Values estimated by a neural network for real and hypothetical materials (not first-principles results):

At the ML-DFT-r2SCAN level, Ba3Np2O7 (I4/mmm) shows an E(next same-spin CB) − E(lowest CB) of 0.0 eV.

According to ML-r2SCAN+U shifted to the HSE06 gap, FeIn2UO8 (Cmmm) has a photovoltaic efficiency limit of a 0.5 μm film from direct optical transitions of 13 %.